formula & symmetry & case & method & remark & valence band maximum below the vacuum level [eV] \\
\hline
InTaO3 & C2/m, monoclinic & (001) slab & ML-r2SCAN & - & 5.18 \\
ScS2 & C2/m & (001) surface & ML-r2SCAN+rVV10 & - & 6.16 \\
MgNi3O7 & R-3, rhombohedral & (11-20) slab & ML-r2SCAN+U+rVV10 & - & 6.74 \\
HoCoPb2O7 & C222_1, orthorhombic & (010) slab & ML-r2SCAN & 4f levels left out & 6.57 \\